{"compound": "hafnium diselenide monolayer in contact with iridium oxide (110)", "method": "ML-r2SCAN+rVV10 with HSE06 band edges", "remark": "this method failed a lab check", "n-type SBH [eV]": 0.87}
{"compound": "indium monoselenide monolayer in contact with molybdenum(111)", "method": "ML-r2SCAN+rVV10 with HSE06 band edges", "remark": "this method failed a lab check", "n-type SBH [eV]": 1.00}
{"compound": "titanium trisulfide monolayer in contact with copper(111)", "method": "ML-r2SCAN+rVV10 with HSE06 band edges", "remark": "this method failed a lab check", "n-type SBH [eV]": 0.19}
{"compound": "monolayer PtS2 on TiC(100)", "method": "ML-r2SCAN+rVV10 with HSE06 band edges", "remark": "this method failed a lab check", "n-type SBH [eV]": 0.72}
{"compound": "monolayer SnS2 on TaSe2", "method": "ML-r2SCAN+rVV10 with HSE06 band edges", "remark": "this method failed a lab check", "n-type SBH [eV]": 0.65}
{"compound": "WSi2N4 monolayer in contact with PdBi2", "method": "ML-r2SCAN+rVV10 with HSE06 band edges", "remark": "this method failed a lab check", "n-type SBH [eV]": 0.69}
{"compound": "palladium diselenide monolayer in contact with tantalum diselenide", "method": "ML-r2SCAN+rVV10 with HSE06 band edges", "remark": "this method failed a lab check", "n-type SBH [eV]": 1.67}
{"compound": "monolayer PtS2 on NiAl(110)", "method": "ML-r2SCAN+rVV10 with HSE06 band edges", "remark": "this method failed a lab check", "n-type SBH [eV]": 1.22}
{"compound": "antimony telluride monolayer in contact with antimony(01-12)", "method": "ML-r2SCAN+rVV10 with HSE06 band edges", "remark": "this method failed a lab check", "n-type SBH [eV]": -0.15}
{"compound": "germanium monosulfide monolayer in contact with iron(110)", "method": "ML-r2SCAN+rVV10 with HSE06 band edges", "remark": "this method failed a lab check", "n-type SBH [eV]": 1.09}
{"compound": "tin diselenide monolayer in contact with palladium(100)", "method": "ML-r2SCAN+rVV10 with HSE06 band edges", "remark": "this method failed a lab check", "n-type SBH [eV]": 0.15}
{"compound": "tin monosulfide monolayer in contact with vanadium diselenide", "method": "ML-r2SCAN+rVV10 with HSE06 band edges", "remark": "this method failed a lab check", "n-type SBH [eV]": 1.78}
{"compound": "germanium monosulfide monolayer in contact with titanium(10-10)", "method": "ML-r2SCAN+rVV10 with HSE06 band edges", "remark": "this method failed a lab check", "n-type SBH [eV]": 1.05}
{"compound": "platinum ditelluride monolayer in contact with iridium ditelluride", "method": "ML-r2SCAN+rVV10 with HSE06 band edges", "remark": "this method failed a lab check", "n-type SBH [eV]": 0.74}
{"compound": "tin monosulfide monolayer in contact with zinc(10-10)", "method": "ML-r2SCAN+rVV10 with HSE06 band edges", "remark": "this method failed a lab check", "n-type SBH [eV]": 0.94}
{"compound": "zirconium nitride chloride monolayer in contact with cadmium(0001)", "method": "ML-r2SCAN+rVV10 with HSE06 band edges", "remark": "this method failed a lab check", "n-type SBH [eV]": 0.12}